Approximate values from a learned model (not simulated directly).

compound; symmetry; theory; frequency of the highest phonon mode [1/cm]
F5 Nb1 O1; C2/c, monoclinic; ML-r2SCAN+U; 1430
B2 C2 Mg1; Cmce, orthorhombic; ML-DFT-r2SCAN; 1342
Ba2ErCu2Sn3Ru2; P1; ML-DFT-r2SCAN; 217
Au3 Fe1 O6; C2/m, monoclinic; ML-DFT-r2SCAN; 745
Ca1 Cl2 Cu3 H6 O6; R3̄m, rhombohedral; ML-DFT-r2SCAN; 3646
Cl1 H2 O6 Rb1 Si2 Zn1; P2/c, monoclinic; ML-DFT-r2SCAN; 3477
As2 Fe4 O11; P1̄, triclinic; ML-r2SCAN+U; 914
C1 F6 K3 N1 O3; P6₃/mmc, hexagonal; ML-DFT-r2SCAN; 1644
In1 Pt1 Si4 Zr12; Pmc2₁, orthorhombic; ML-DFT-r2SCAN; 342
CeGd2Ge2Ir; Cm; ML-DFT-r2SCAN; 198
LaYCu2O5; P1; ML-r2SCAN+U; 658
Bi2 S1 Te2; R3m, rhombohedral; ML-r2SCAN+rVV10; 228
Al2 Cd3 Fe2 Mg1 O10; P1̄, triclinic; ML-r2SCAN+U; 815
ZnCdAg4Ge2S8; P-1; ML-DFT-r2SCAN; 413
N3 Nb4 Sb9 Sr8; I2₁2₁2₁, orthorhombic; ML-DFT-r2SCAN; 753
La1 O6 Ru1 Sr2; P2₁/c, monoclinic; ML-DFT-r2SCAN; 714
K6 O4 Pb1; P6₃mc, hexagonal; ML-DFT-r2SCAN; 455
Cr1 P1 Se4; C2/m, monoclinic; ML-r2SCAN+rVV10; 479
Ba3 La2 O6; R3̄c, rhombohedral; ML-DFT-r2SCAN; 512
Co23 Zr6; Fm3̄m, cubic; ML-DFT-r2SCAN; 321
Au1 Rh3 Si4; P2₁/m, monoclinic; ML-DFT-r2SCAN; 441
O6 Sb1 Sc1 Sr2; P1̄, triclinic; ML-DFT-r2SCAN; 791
H4 La1 V1; Fmm2, orthorhombic; ML-DFT-r2SCAN; 1603
SrBiO3; P21/c; ML-DFT-r2SCAN; 578
Mg2 Se3 Sn2 Te1; C2, monoclinic; ML-r2SCAN+rVV10; 308
Ag1 Ba2 N2 O11 P1 Rb2; C2/m, monoclinic; ML-DFT-r2SCAN; 1417
Ag1 Al1 Si1 Te1; Cc, monoclinic; ML-DFT-r2SCAN; 429
CaNi3(CO3)4; P212121; ML-r2SCAN+U; 1670
Al1 Be2 Cs3 H10; P1, triclinic; ML-DFT-r2SCAN; 1835
Cu2 Mg10 N6 P4 Zn3; P1, triclinic; ML-DFT-r2SCAN; 668
As15 Br6 O20; Fm3̄m, cubic; ML-r2SCAN+U; 808
STAS (Sr₃Al₃TaSi₂O₁₄); -; ML-DFT-r2SCAN; 1056